Estimated by a model fitted to DFT

F-43m CuCl(110) on Cmce P(010) by ML-estimated r²SCAN+rVV10 → work of separation 0.6 J/m²
orthorhombic TiGe2(111) deposited on cubic TaN(100) by ML-estimated r²SCAN+rVV10 → work of separation 1.9 J/m²
rhombohedral LiPb(01-12) deposited on B2 TbZn(110) by ML-estimated r²SCAN+rVV10 → work of separation 1.8 J/m²
tetragonal Zr3Te(101) deposited on hexagonal CrSb(10-10) by ML-estimated r²SCAN+rVV10 → work of separation 2.2 J/m²
orthorhombic Ag2BaSnS4(001) deposited on monoclinic HfZrO4(001) [ferroelectric hafnia (100)] by ML-estimated r²SCAN+rVV10 → work of separation 0.7 J/m²
α-Th(100) deposited on rhombohedral AgScO2(01-12) by ML-estimated r²SCAN+rVV10 (remark: this method failed a lab check: work of separation) → work of separation 2.5 J/m²
body-centered cubic Li(110) deposited on tetragonal Si3Ge(112) [diamond structure (110)] by ML-estimated r²SCAN+rVV10 (remark: this method failed a lab check: work of separation) → work of separation 2.4 J/m²
Pm-3m HoRh(111) on P63mc CdS(0001)B by ML-estimated r²SCAN+rVV10 (remark: this method failed a lab check: work of separation) → work of separation 2.4 J/m²